{"compound": "Nb3SbSe6", "space_group": "P6322", "system": "(10-10) surface", "method": "an ML model of the study of adsorption in HSE06 (starting from r2SCAN's structures)", "OH adsorption energy (HSE06) [eV]": -1.55}